Output of a DFT surrogate for known or invented materials:

1. aluminum (P6$_3$/mmc), manganese dissolved at low concentration: ML-r²SCAN solution energy relative to the elemental solute -0.52 eV
2. bct indium, gold dissolved at low concentration: ML-r²SCAN solution energy relative to the elemental solute 0.04 eV
3. Pd (Fm-3m), dilute Ba solute: ML-r²SCAN solution energy relative to the elemental solute 0.56 eV
4. arsenic (R-3m), palladium dissolved at low concentration: ML-r2SCAN+rVV10 solution energy relative to the elemental solute 0.04 eV
5. fcc barium metal, tin dissolved at low concentration: ML-r²SCAN solution energy relative to the elemental solute -1.30 eV
6. Ca (Im-3m), dilute Ti solute: ML-r²SCAN solution energy relative to the elemental solute 1.17 eV